Estimates for ideal, clean interfaces

* Ni(001) in contact with TaSi₂(10−11): surrogate r2SCAN+rVV10 (remark: this method has passed no lab check, and failed one on pairs that react) work of separation 4.68 J m-2
* TmAu(110)/ScAlN₂(110) [wurtzite (10-10)]: surrogate r2SCAN+rVV10 (remark: this method failed a lab check: work of separation) work of separation 2.48 J m-2
* AlB2-type YSi₂(10-11)/B₆As(01-12): surrogate r2SCAN+rVV10 (remark: this method failed a lab check: work of separation) work of separation 2.01 J m-2
* NdMg₂(111)/tetragonal HfO₂(101): surrogate r2SCAN+rVV10 (remark: this method failed a lab check: work of separation) work of separation 1.53 J m-2
* Pca21 ZrO2(210) on P-3m1 MgBe2N2(0001): surrogate r2SCAN+rVV10 work of separation 1.33 J m-2
* OsP₂(010)/SrCO₃(001): surrogate r2SCAN+rVV10 work of separation 0.39 J m-2
* Nb₃Au(100)/TaC(100): surrogate r2SCAN+rVV10 work of separation 3.01 J m-2
* fcc Co(111)/Cu₆Sn₅(110): surrogate r2SCAN+rVV10 work of separation 2.69 J m-2